- Be₂RbK₃F₈ (R3̄): ML-DFT (r2SCAN) electron Fröhlich coupling constant 6
- In2AlTe3 (C2/m): ML-r2SCAN+rVV10 and r2SCAN electron Fröhlich coupling constant 0.4
- Re₃TeBr₇ (P3m1): ML-r2SCAN+rVV10 and r2SCAN electron Fröhlich coupling constant 0.8
- IrAlSe₃ (R3m): ML-DFT (r2SCAN) electron Fröhlich coupling constant 0.26
- PdAg₂F₆ (P2₁/c): ML-DFT (r2SCAN) electron Fröhlich coupling constant 4
- BiBaO₄ (C2/c): ML-DFT (r2SCAN) electron Fröhlich coupling constant 3.1
- Al₄N₂S₃ (P3̄1m): ML-DFT (r2SCAN) electron Fröhlich coupling constant 1.1
- GaAu₃BaS₄ (C2/c): ML-DFT (r2SCAN) electron Fröhlich coupling constant 1.4
- RhPSe (Pca21): ML-DFT (r2SCAN) electron Fröhlich coupling constant 0.14
- MgGeN₂ (R3̄m): ML-DFT (r2SCAN) electron Fröhlich coupling constant 0.9
- NaCa3SiS3 (I-43m): ML-r2SCAN+rVV10 and r2SCAN electron Fröhlich coupling constant 1.6
- Be₂KNa₂F₇ (P4̄2₁m): ML-DFT (r2SCAN) electron Fröhlich coupling constant 6